# Values estimated by a neural network for possibly hypothetical materials

Formula & Method & Remark & n-type SBH [eV] \\
\hline
BiCuS$_{2}$(100) covered by gold(111) & ML-r²SCAN+rVV10 with HSE06 band edges & this method failed a lab check & 0.50 \\
arsenic telluride (001) covered by YPt$_{2}$(100) & ML-r²SCAN+rVV10 with HSE06 band edges & this method failed a lab check & 0.21 \\